{"formula": "LaN6Ta3", "sg": "P21/m, #11", "case": "N-site vacancy (VN)", "xc": "ML-r2SCAN with HSE06 band edges", "remark": "further charges may be stable", "transition level above valence band (+1/0) [eV]": 1.35}
{"formula": "Ca2Os8Si24Ta3Zr3", "sg": "C2, #5", "case": "(10-3) facet", "xc": "ML-DFT (r2SCAN)", "work function [eV]": 4.36}
{"formula": "Ca2InO6Ru", "sg": "I212121, #24", "case": "temperature: 300", "xc": "ML-DFT (r2SCAN)", "mean lattice thermal conductivity with one isotope of each element at 300 K by the Boltzmann equation in r2SCAN [W/(m K)]": 4.2}
{"formula": "amorphous Ta64Te36 oxide", "xc": "ML-r2SCAN+rVV10", "remark": "a learned potential made the glass", "Young's modulus [GPa]": 73}
{"formula": "triclinic HfZrO4 (110) [baddeleyite (110)] grown on orthorhombic RuP2 (001)", "xc": "ML-r2SCAN+rVV10 with HSE06 band edges", "valence offset (film less substrate) [eV]": -3.05}
{"formula": "amorphous Mg84Si16 oxide", "xc": "ML-r2SCAN+rVV10", "remark": "a learned potential made the glass", "formation energy [eV/atom]": -2.94}
{"formula": "tetragonal Bi2OS2 (001) grown on rhombohedral CaSnF6 (01-12)", "xc": "ML-r2SCAN+rVV10 with HSE06 band edges", "valence offset (film less substrate) [eV]": 5.66}
{"formula": "Ag2Se20Sn4Ta7", "sg": "Cc, #9", "xc": "ML-r2SCAN+rVV10", "predicted band gap [eV]": 0.00}
{"formula": "Pt3Sn(111) on Ta2C(01−12) (anti-CdI2 structure)", "xc": "ML-r2SCAN+rVV10", "remark": "this method failed a lab check", "work of separation [J/m²]": 4.07}
{"formula": "Ag3HgRu4O12", "sg": "C2/m", "xc": "ML-DFT (r2SCAN)", "predicted band gap [eV]": 0.00}
{"formula": "K0.5Ag0.5TaO3/SrHf0.75Sn0.25O3 grown on SrTiO3(001)", "xc": "an ML model of a dielectric-dependent hybrid + SOC", "remark": "this method failed a lab check", "hole barrier from the first layer into the second [eV]": 0.75}
{"formula": "Ba3Ga3N5", "sg": "P-1, #2", "case": "neutral N-site vacancy (VN), N-rich", "xc": "ML-DFT (r2SCAN)", "defect formation energy [eV]": 1.97}
{"formula": "wurtzite-stannite Cu2MgS4Si", "case": "N-on-S substitution (NS)", "xc": "ML-r2SCAN with HSE06 band edges", "remark": "further charges may be stable", "transition level above valence band (0/-1) [eV]": 0.77}
{"formula": "P-3m1 MgBr2(0001) on Fm-3m ZrO2(111)", "xc": "ML-r2SCAN+rVV10 with HSE06 band edges", "valence offset (film less substrate) [eV]": -0.17}
{"formula": "Br3EuFr", "sg": "Pnma, #62", "case": "(001) facet, from the bulk band edges", "xc": "ML-r2SCAN+rVV10", "ionization energy [eV]": 3.43}
{"formula": "ordered NaIn0.5Ga0.5Ge2", "sg": "Cc, #9", "xc": "ML-DFT (r2SCAN)", "shear modulus [GPa]": 34.3}